# Predictions of a model fitted to DFT

ML-r2SCAN+U gives a Co$_3$Ca$_5$Si$_4$O$_{16}$(001) slab (space group No. 2) (from the bulk band edges) an ionization energy of 5.57 eV.